ML-r²SCAN predicts that CaRhPtMg5 in Imm2 has an ε″ (interband, 3 eV) of 7.42.

ML-r²SCAN gives Ca2MgPt2Bi3 in Cm, no. 8 an ε″ (interband, 3 eV) of 13.7.

ML-r²SCAN predicts that YCuSbAl in P2/m, no. 10 has an ε″ (interband, 3 eV) of 16.7.

ML-r²SCAN predicts that Ca2Zn10NiPt3 in Immm, no. 71 has an ε″ (interband, 3 eV) of 8.5.

ML-r²SCAN gives La2Cu3Sn in Pmm2, no. 25 an ε″ (interband, 3 eV) of 9.6.

ML-r²SCAN predicts that HoAuAl in Imm2, no. 44 has an ε″ (interband, 3 eV) of 9.2.

ML-r²SCAN predicts that Zr2Pd in I4/mmm, no. 139 has an ε″ (interband, 3 eV) of 12.1.

ML-r²SCAN gives ScSb3Si in P4/mmm an ε″ (interband, 3 eV) of 18.4.

ML-r²SCAN predicts that Pt7InGe2Bi2 in I4/mmm has an ε″ (interband, 3 eV) of 11.9.

ML-r²SCAN predicts that Pu3Hf4Zr9N4 in Pmma, no. 51 has an ε″ (interband, 3 eV) of 13.9.

ML-r²SCAN predicts that Sr3Rh2Zn4 in C2/m, no. 12 has an ε″ (interband, 3 eV) of 7.9.

ML-r²SCAN predicts that ScCoAl in Pnma, no. 62 has an ε″ (interband, 3 eV) of 13.9.